These calculated values have been blurred a little, so none is exact

According to approximate DFT-HSE06, a complex of Hf-site Nb and Hf-site Lu (NbHf–LuHf) in monoclinic hafnia (P21/c) has a complex binding energy for neutral defects (isolated defects minus complex) of 3.43 eV.